{"compound": "ZnGaCN3", "space_group": "Cc", "system": "Si on Zn's site", "method": "ML-DD-RSH-CAM", "remark": "further charges may be stable", "donor level (0/+1) above Ev [eV]": 3.6}